Values estimated by a neural network:

Crystal & Symmetry & Case & Functional & Ionization potential [eV] \\
\hline
Si6As (10-11) & R-3m & - & ML-r²SCAN+rVV10 & 5.04 \\
NaCaBiMoO6 & Pna21 & (110) surface & ML-r²SCAN & 5.74 \\
Ba2PI & R-3m & (01-12) surface & ML-r²SCAN+rVV10 & 3.32 \\
Mg3SiPN5 (0001) & P6_3mc & - & ML-r²SCAN & 4.16 \\
SnGa2CaO6 (01-15) & R3 & - & ML-r²SCAN & 6.36 \\
Be3CdS4 (11-20) & R3m & - & ML-r²SCAN+rVV10 & 6.02 \\
Ba3HfSe5 & P-1 & (212) surface & ML-r²SCAN & 4.45 \\
TiCdAc2O6 (010) & P2_1/c & - & ML-r²SCAN & 5.78 \\
ReHfCsN4 (0001) & R-3m & - & ML-r²SCAN+rVV10 & 3.68 \\
Mg4SeO3 (11-20) & R3m & - & ML-r²SCAN+rVV10 & 5.12 \\
Zr3O4Se2 (103) & I4/mmm & - & ML-r²SCAN & 5.24 \\
CdSn2O3 (100) & Cmc2_1 & - & ML-r²SCAN & 5.24 \\